{"compound": "SrLaZnRuO6", "space_group": "P-1, triclinic", "method": "ML-r2SCAN meta-GGA", "hole DOS effective mass [m0]": 5.7}
{"compound": "Sr2AuO2Cl", "space_group": "R-3m, rhombohedral", "method": "ML-r2SCAN meta-GGA", "hole DOS effective mass [m0]": 23.1}
{"compound": "K2ThFe2O6", "space_group": "R-3m, rhombohedral", "method": "ML-r²SCAN+U", "hole DOS effective mass [m0]": 5.7}
{"compound": "ZnNi4Hg3Os4N24", "space_group": "R-3", "method": "ML-r²SCAN+U", "hole DOS effective mass [m0]": 3.30}
{"compound": "K2PbCr2O8", "space_group": "R-3m, rhombohedral", "method": "ML-r2SCAN meta-GGA", "hole DOS effective mass [m0]": 9.9}
{"compound": "K2AgCaBr5", "space_group": "Cmc21, orthorhombic", "method": "ML-r²SCAN+rVV10", "hole DOS effective mass [m0]": 4.2}
{"compound": "CsKRb2P4S12", "space_group": "Pmmn, orthorhombic", "method": "ML-r2SCAN meta-GGA", "hole DOS effective mass [m0]": 3.76}
{"compound": "C18H26Sc2O10As2", "space_group": "P-1, triclinic", "method": "ML-r²SCAN+rVV10", "hole DOS effective mass [m0]": 9.6}
{"compound": "BaBePH", "space_group": "P3m1", "method": "ML-r2SCAN meta-GGA", "hole DOS effective mass [m0]": 1.61}
{"compound": "Ca3NBr3", "space_group": "P3m1, trigonal", "method": "ML-r2SCAN meta-GGA", "hole DOS effective mass [m0]": 16.9}
{"compound": "Ba2Zn(OH)6", "space_group": "P21/c, monoclinic", "method": "ML-r2SCAN meta-GGA", "hole DOS effective mass [m0]": 6.7}
{"compound": "Fr2LiVI6", "space_group": "C2/m, monoclinic", "method": "ML-r²SCAN+U+rVV10", "hole DOS effective mass [m0]": 2.56}
{"compound": "Cs5KI6", "space_group": "C2/m, monoclinic", "method": "ML-r²SCAN+rVV10", "hole DOS effective mass [m0]": 6.1}
{"compound": "Tl2PaTe3", "space_group": "C2/m, monoclinic", "method": "ML-r²SCAN+rVV10", "hole DOS effective mass [m0]": 21.3}
{"compound": "CsRbCdI4", "space_group": "P21/m, monoclinic", "method": "ML-r²SCAN+rVV10", "hole DOS effective mass [m0]": 2.32}
{"compound": "Cr3W2O10", "space_group": "P42nm", "method": "ML-r²SCAN+U", "hole DOS effective mass [m0]": 5.9}
{"compound": "Te12H11NO6", "space_group": "P-1, triclinic", "method": "ML-r²SCAN+rVV10", "hole DOS effective mass [m0]": 2.23}
{"compound": "S2Ti2O7", "space_group": "C2/c, monoclinic", "method": "ML-r²SCAN+U", "hole DOS effective mass [m0]": 6.9}
{"compound": "SrMgHf2O6", "space_group": "P1", "method": "ML-r2SCAN meta-GGA", "hole DOS effective mass [m0]": 8.3}
{"compound": "Fe2SeO4", "space_group": "Pnma", "method": "ML-r2SCAN meta-GGA", "hole DOS effective mass [m0]": 12.7}
{"compound": "HfZrTa4O14", "space_group": "Pbcn, orthorhombic", "method": "ML-r2SCAN meta-GGA", "hole DOS effective mass [m0]": 3.9}
{"compound": "Ca2BiSbO6", "space_group": "R3, rhombohedral", "method": "ML-r2SCAN meta-GGA", "hole DOS effective mass [m0]": 5.4}
{"compound": "Rb2TcCl4F2", "space_group": "C2/m, monoclinic", "method": "ML-r²SCAN+rVV10", "hole DOS effective mass [m0]": 6.7}
{"compound": "Sr3VN3", "space_group": "P63/m, hexagonal", "method": "ML-r2SCAN meta-GGA", "hole DOS effective mass [m0]": 8.8}
{"compound": "Tl4IBr3", "space_group": "Cmmm", "method": "ML-r²SCAN+rVV10", "hole DOS effective mass [m0]": 0.63}
{"compound": "C16H17ClAs2F3", "space_group": "P-1, triclinic", "method": "ML-r²SCAN+rVV10", "hole DOS effective mass [m0]": 8.5}
{"compound": "Li4I3Br", "space_group": "Cmmm, orthorhombic", "method": "ML-r²SCAN+rVV10", "hole DOS effective mass [m0]": 2.84}
{"compound": "CsNbTeO6", "space_group": "P312, trigonal", "method": "ML-r2SCAN meta-GGA", "hole DOS effective mass [m0]": 6.2}
{"compound": "K3P2O", "space_group": "Pbam, orthorhombic", "method": "ML-r²SCAN+rVV10", "hole DOS effective mass [m0]": 3.38}
{"compound": "Cs2Cd3F8", "space_group": "C2/m, monoclinic", "method": "ML-r2SCAN meta-GGA", "hole DOS effective mass [m0]": 11.8}
{"compound": "Fr2TlMn2Cl7", "space_group": "I4/mmm", "method": "ML-r²SCAN+U+rVV10", "hole DOS effective mass [m0]": 10.3}
{"compound": "Na3Mg2V5O16", "space_group": "P2/c, monoclinic", "method": "ML-r2SCAN meta-GGA", "hole DOS effective mass [m0]": 11.0}